Estimates, from a fitted model

# ML-estimated band gap [eV]; ML-estimated static relative permittivity; ML-estimated formation enthalpy [eV/atom]
silver potassium fluoride (Ag0.7K0.3F) = 3.57 8.3 -1.63
silver zinc gold telluride (Ag2ZnAu4Te4) = 0.50 17.5 -0.15
MnP2 (manganese diphosphide) = 0.38 27.5 -0.46
H8O10SrV2 = 3.28 7.3 -1.71
Nd10Se12.88S1.12O = 2.10 19.2 -2.30
Sb0.05P0.95 = 0.59 14.3 -0.01
Cl4O5Si2W = 3.50 4.99 -2.11
sodium lanthanum oxide (NaLaO3) = 4.13 16.9 -2.52
cesium lead tin iodide (CsPb0.4Sn0.6I3) [Pnma] = 1.31 24.7 -1.04
rubidium palladium oxide (Rb2PdO2) = 1.93 9.9 -1.21
CsSn2I1.85Br3.15 = 2.86 22.0 -1.03
barium samarium indium sulfide (Ba2SmInS5) = 2.85 15.9 -1.98
strontium copper oxide (SrCu2O4) = 1.22 10.1 -1.46
Ca3CoN3 [Cmcm] = 0.81 14.9 -0.82
Ca0.25Sr0.75Zn2P2 = 1.53 16.8 -0.81
ClNa3O4Te = 3.99 6.4 -1.79
Ge2S5Sb2 = 1.60 36.4 -0.34
As2Ce8Eu2Ga4Se23 = 1.55 16.8 -1.63
Lu2Se3 [R-3c] = 2.46 14.3 -2.02
tin chromium telluride (Sn0.95Cr0.05Te) = 0.19 127 -0.28
zinc vanadium sulfide (ZnV2S4) = 0.97 12.4 -1.06
BaFIMg = 2.41 10.2 -2.35
magnesium manganese mercury sulfide (MgMn2Hg2S5) = 2.07 13.8 -0.83
bismuth silver sulfide (BiAg5S4) = 1.12 26.5 -0.17
Na3SBr0.48I0.52 = 3.25 8.0 -1.39
Cs0.9Na0.1Au intermetallic = 2.07 8.8 -0.32
lead magnesium tantalum oxide (PbMg2Ta2O8) = 3.82 46.7 -2.83
cesium cerium sulfide (CsCeS4) = 2.12 9.6 -1.57
P0.9Sn0.1 = 1.04 16.3 -0.07
Mn0.63Zn0.42Te = 1.90 11.5 -0.52
scandium aluminum nitride (Sc0.09Al0.91N) [P63mc] = 5.65 11.0 -1.66
cesium silver oxide (CsAg5O3) = 1.70 9.2 -0.42